Estimated by a model fitted to DFT

We ran ML-predicted r2SCAN+rVV10 on La$_2$O$_2$Te(103) [I4/mmm] on top of CdS(110) [F$\bar{4}$3m] and found that its work of separation is 0.7 J/m². We ran ML-predicted r2SCAN+rVV10 on Nb$_{21}$S$_8$(110) [I4/m] on top of YCu$_5$(10$\bar{1}$0) [P6/mmm] and found that its work of separation is 3.4 J/m². We ran ML-predicted r2SCAN+rVV10 on Ti(0001) on top of orthorhombic perovskite-type NaTaO$_3$(120) (remark: this method failed a lab check: a work of adhesion's change between two substrates) and found that its work of separation is 2.3 J/m². When Pm-3m TiRe(100) on P21/c TaON(111) is calculated with ML-predicted r2SCAN+rVV10 (remark: this method failed a lab check: work of separation), the work of separation is 2.8 J/m². We ran ML-predicted r2SCAN+rVV10 on Si(111) [Fd$\bar{3}$m] on top of ZnV$_2$O$_6$(001) [C2/m] and found that its work of separation is 1.5 J/m². We ran ML-predicted r2SCAN+rVV10 on ScF$_3$(100) [Pm$\bar{3}$m] on top of SrHBr(001) [P4/nmm] and found that its work of separation is 0.4 J/m². When ZrGe$_2$(010) [Cmcm] on top of BiFeO$_3$(11$\bar{2}$0) [R3c] is calculated with ML-predicted r2SCAN+rVV10 (remark: this method failed a lab check: work of separation), the work of separation is 2.7 J/m². We ran ML-predicted r2SCAN+rVV10 on CoAl(110) [Pm$\bar{3}$m] on top of SrMoO$_4$(001) [I4$_1$/a] (remark: this method failed a lab check: work of separation) and found that its work of separation is 0.8 J/m². We ran ML-predicted r2SCAN+rVV10 on TiGe$_2$(111) [Fddd] on top of GeO$_2$(100) [P4$_2$/mnm] (remark: this method failed a lab check: work of separation) and found that its work of separation is 0.5 J/m². We ran ML-predicted r2SCAN+rVV10 on ScN(100) [Fm$\bar{3}$m] on top of Tm$_2$O$_2$S(0001) [P$\bar{3}$m1] and found that its work of separation is 1.4 J/m². When Cd(10$\bar{1}$0) [P6$_3$/mmc] on top of Tl(10$\bar{1}$0) [P6$_3$/mmc] is calculated with ML-predicted r2SCAN+rVV10, the work of separation is 1 J/m². When ZrTe$_5$(010) [Cmcm] on top of Mg$_2$Si(111) [Fm$\bar{3}$m] is calculated with ML-predicted r2SCAN+rVV10 (remark: this method failed a lab check: work of separation), the work of separation is 0.4 J/m². When Cu(001) on MoSi-ended Mo3Si(001) (A15 structure) is calculated with ML-predicted r2SCAN+rVV10 (remark: this method has passed no lab check, and failed one on pairs that react), the work of separation is 3.4 J/m². When Fm-3m Cu(111) on P-3m1 Pd3P2S8(0001) is calculated with ML-predicted r2SCAN+rVV10 (remark: this method failed a lab check: work of separation), the work of separation is 0.6 J/m². We ran ML-predicted r2SCAN+rVV10 on Na(110) on top of TaN(10$\bar{1}$1) (ε-TaN type) (remark: this method has passed no lab check, and failed one on pairs that react) and found that its work of separation is 1.4 J/m². When Cr$_3$Si(111) [Pm$\bar{3}$n] on top of NiSi$_2$(111) [Fm$\bar{3}$m] is calculated with ML-predicted r2SCAN+rVV10, the work of separation is 4.4 J/m². When PdSb$_2$(111) [Pa$\bar{3}$] on top of OsAl$_2$(110) [I4/mmm] is calculated with ML-predicted r2SCAN+rVV10 (remark: this method failed a lab check: work of separation), the work of separation is 2.7 J/m². We ran ML-predicted r2SCAN+rVV10 on Nb$_3$Te(111) [Pm$\bar{3}$n] on top of La$_2$GeI$_2$(0001) [R$\bar{3}$m] (remark: this method failed a lab check: work of separation) and found that its work of separation is 0.9 J/m². We ran ML-predicted r2SCAN+rVV10 on Im-3m Na(110) on F-43m TiNiSn(110) (remark: this method failed a lab check: work of separation) and found that its work of separation is 1.5 J/m². When Mo(110) on top of Zr-terminated aluminium diboride-type ZrB$_2$(0001) is calculated with ML-predicted r2SCAN+rVV10 (remark: this method has passed no lab check, and failed one on pairs that react), the work of separation is 4.7 J/m². When BaB$_2$Se$_6$(001) [Cmce] on top of KF(100) [Fm$\bar{3}$m] is calculated with ML-predicted r2SCAN+rVV10, the work of separation is 0.2 J/m². We ran ML-predicted r2SCAN+rVV10 on P63/mmc Mg(10-11) on Pnma LaScO3(100) (remark: this method failed a lab check: work of separation) and found that its work of separation is 1 J/m². When Pnnm CaCl2(010) on P4mm BaTiO3(100) is calculated with ML-predicted r2SCAN+rVV10, the work of separation is 1.1 J/m². We ran ML-predicted r2SCAN+rVV10 on Fm-3m LuS(100) on Fm-3m Ag(111) and found that its work of separation is 1.5 J/m².